Estimated by a model fitted to DFT

cubic Fe(110)/cubic TiPtGe(110); estimated r2SCAN+rVV10 (remark: this method failed a lab check: work of separation); interface separation energy: 4.2 J/m^2
orthorhombic TlF(001)/tetragonal Cu$_{2}$ZnGeSe$_{4}$(101); estimated r2SCAN+rVV10; interface separation energy: 0.3 J/m^2
orthorhombic Y$_{3}$Ge$_{5}$(001)/cubic SrPd$_{2}$(100); estimated r2SCAN+rVV10; interface separation energy: 2.6 J/m^2
cubic TiW(100) [bcc (100)]/hexagonal LiPd(0001); estimated r2SCAN+rVV10; interface separation energy: 3.9 J/m^2
cubic BP(110)/cubic Ca$_{3}$SnO(110); estimated r2SCAN+rVV10; interface separation energy: 1 J/m^2
orthorhombic InSbS$_{3}$(001)/hexagonal BaAgP(0001); estimated r2SCAN+rVV10; interface separation energy: 0.8 J/m^2
Ir(111) on B-terminated W$_{2}$B(001) (CuAl2 type); estimated r2SCAN+rVV10 (remark: this method has passed no lab check, and failed one on pairs that react); work of interfacial separation per unit area: 4.7 J/m^2
tetragonal Ta$_{2}$Se(001)/chalcopyrite MgGeAs$_{2}$(110); estimated r2SCAN+rVV10 (remark: this method failed a lab check: work of separation); interface separation energy: 0.3 J/m^2
rock-salt NdTe(100)/tetragonal WB(001); estimated r2SCAN+rVV10; interface separation energy: 2 J/m^2
tetragonal NbP(101)/NaTl-type LiGa(110); estimated r2SCAN+rVV10; interface separation energy: 2.2 J/m^2
I41/amd Sn(100) on Fm-3m AgCl(110); estimated r2SCAN+rVV10 (remark: this method failed a lab check: work of separation); interface separation energy: 0.8 J/m^2
orthorhombic MgB$_{4}$(100)/monoclinic Ba$_{2}$Bi$_{2}$O$_{5}$(10$\bar{1}$); estimated r2SCAN+rVV10; interface separation energy: 1.1 J/m^2
L10 NbIr(101)/α-BiTaO$_{4}$(010); estimated r2SCAN+rVV10 (remark: this method failed a lab check: work of separation); interface separation energy: 2 J/m^2
tetragonal Mo$_{5}$Si$_{3}$(101)/cubic ZrIr$_{3}$(111); estimated r2SCAN+rVV10; interface separation energy: 5 J/m^2
cubic Pd$_{13}$Te$_{3}$(100)/orthorhombic Pb$_{2}$OClF(010); estimated r2SCAN+rVV10 (remark: this method failed a lab check: work of separation); interface separation energy: 0.8 J/m^2
cubic NdSe(100)/cubic CaO(100); estimated r2SCAN+rVV10 (remark: this method failed a lab check: work of separation); interface separation energy: 0.6 J/m^2